Surrogate-model predictions

- sphalerite ZnTe, nearest-neighbor pair of a H interstitial and Be on the Zn site: ML-predicted HSE06 complex binding energy, Be_Zn(0) + H_i(-1) → Be_Zn–H_i(-1) 0.35 eV